{"formula": "MnGeTeO6", "sg": "P21/c, #14", "xc": "ML-r2SCAN+U", "slope of ln(magnetic moment) vs. ln(volume)": 0.1}